# Estimates from a network trained on simulations for possibly hypothetical materials

Cr3Pt4 in P4/mmm
functional: ML-PBEsol
phonon-limited resistivity at 300 K: 26.9 μΩ cm

Ba3Cd on amorphous HfSiO4 with 2 O/nm² between them
functional: ML-r2SCAN
remark: a learned potential made the glass; this method failed a lab check
effective work function: 3.62 eV